Crystal  Symmetry  Method  ω_p,max [eV]
Pd₉Sn₂V  P4/mmm  ML-r2SCAN  2.81
AsPSc₃  Pmmn  ML-r2SCAN  2.90
Cd3In3Fe3Rh4Au  Aea2  ML-r2SCAN  3.81
Ca₆NbRh₂  Immm  ML-r2SCAN  2.44
B₆Ir₈PtZn  Pmmm  ML-r2SCAN  6.17
AuRuTi₂  Ama2  ML-r2SCAN  3.14
As₅Cu₂Hf₂  R3m  ML-r2SCAN  4.62
MnPt₂Sc  P4/mmm  ML-r2SCAN  5.31
NiPd₂Sc₃Sn₃  P6̄2m  ML-r2SCAN  4.70
Te2Zn2Sn  Cmmm  ML-r2SCAN  3.60
LaNiSb  P6₃mc  ML-r2SCAN  1.93
MnRh₃Sb₄  Pm  ML-r2SCAN+rVV10  3.20
Ti2Au9Cu  P4/mmm  ML-r2SCAN  3.74
CoGeMn₂  Imm2  ML-r2SCAN  3.20
Ge₂LaMn₂Zr  P4mm  ML-r2SCAN  1.74
Bi₄Ni₃Pt  Cm  ML-r2SCAN  5.13
Cu₂InY₅  I4/mcm  ML-r2SCAN  2.19
Ca₈Cr₃N₁₄Nb₃  C2/m  ML-r2SCAN  1.60
O₇Sr₃Zn₂  I4/mmm  ML-r2SCAN+U  2.93
YSc2Ni2Sn2Pd  Cmcm  ML-r2SCAN  3.63
Al₂V₅  I4/mmm  ML-r2SCAN  3.40
C₂Nb₂SnTa  P6₃/mmc  ML-r2SCAN  5.28
B₄Ir₃Ti₂Y₂  Fmmm  ML-r2SCAN  2.91
AuFe₆Pd  I222  ML-r2SCAN  5.85
CaNi₂Ru₂Sn₆  Pmna  ML-r2SCAN  3.20
NiZn₆Zr₂  P3̄m1  ML-r2SCAN  3.75
AuGe₅La₁₂  Immm  ML-r2SCAN  1.46
Mn5Al10Fe3Sn10Pt2  P4mm  ML-r2SCAN  3.57
Co₃SiTi₂  P6₃/mmc  ML-r2SCAN  3.81
CeGa₂PtRh  I4̄m2  ML-r2SCAN  4.59
NiPd₄Rh  C2/m  ML-r2SCAN  6.04
Sc4Mn3Ga2Ni3Ge7  Imm2  ML-r2SCAN  2.14